{"compound": "La4Mg3N8", "space_group": "Pmma", "method": "ML-r2SCAN+rVV10", "average interband ε₂ between 800 and 2500 nm": 8.1}
{"compound": "Ni2Sn7As", "space_group": "P-3m1", "method": "ML-r²SCAN", "average interband ε₂ between 800 and 2500 nm": 60.5}
{"compound": "CaAg7Al5", "space_group": "Imm2", "method": "ML-r²SCAN", "average interband ε₂ between 800 and 2500 nm": 56.3}
{"compound": "hexagonal Ca3PtSn5", "space_group": "P-62m", "method": "ML-r²SCAN", "average interband ε₂ between 800 and 2500 nm": 28.2}
{"compound": "monoclinic Ca2In7SiMoWC3", "space_group": "Cm", "method": "ML-r²SCAN", "average interband ε₂ between 800 and 2500 nm": 36.8}
{"compound": "tetragonal Sc4MgZn", "space_group": "P4/mmm", "method": "ML-r²SCAN", "average interband ε₂ between 800 and 2500 nm": 30.5}
{"compound": "rhombohedral La2Al2Ir2PtRh3", "space_group": "R3", "method": "ML-r²SCAN", "average interband ε₂ between 800 and 2500 nm": 43.2}
{"compound": "cubic CaNi2", "space_group": "Fd-3m", "method": "ML-r²SCAN", "average interband ε₂ between 800 and 2500 nm": 43.2}